Estimates, from a fitted model

For each compound: ML-estimated Debye θ [kelvin]; ML-estimated linear thermal expansivity [10⁻⁶/K]; ML-estimated energy of formation [eV atom⁻¹]
In₂₀Mn₄Te 184 21.6 -0.07
Ge₅Ni₂ 350 14.2 -0.18
NiCeAs₂ 294 14.8 -1.0
DyAsS 325 12.6 -1.7
LaB₂Ag₂ 304 10.5 -0.23
PrCu4Si 326 13.8 -0.35
LiGe2Pd 292 17.9 -0.44
PtTaSe₅ 189 13.8 -0.58
ZrPC 528 7.5 -0.9
PdBr 158 25.9 -0.36
Nb2AsB0.4C0.6 489 7.8 -0.76
Pd₄YB₄ 367 10.1 -0.49
SrAlPd3 257 14.3 -0.75
InV₂ 395 9.2 0.00
Os₀.₁₀₈Rh₀.₉₇₂Ge 333 11.9 -0.52
P3Pd 400 8.2 -0.33
InZnLiSe₃ 234 9.7 -0.9
AlTe₂ 182 16.4 -0.48
TaCeN₃ 435 7.6 -1.6
LaLiCa₂N₂ 335 13.9 -0.9
C₈H₁₂GaBr₂O₂S₂ 210 28.2 -0.27
Al₂Te₂Bi₄S₂O₅ 240 14.2 -1.4
Gd₀.₄₄Eu₀.₅₆Pd₃P 216 13.3 -1.0
LiCo₃C 440 11.5 -0.05
TaTiCN3 574 6.7 -1.1
Co₄TlDy 265 13.8 -0.15
TaONi₂ 328 10.1 -1.0
Cd₂BaCs₂Si₂ 153 24.0 -0.25
Mo₇Nb₃ 399 5.7 -0.07
YV4Br4O11 245 15.2 -2.2
TaFe₀.₉₃V₀.₃Te₃ 172 14.5 -0.36
Ag₂FeO₂ 254 12.9 -0.79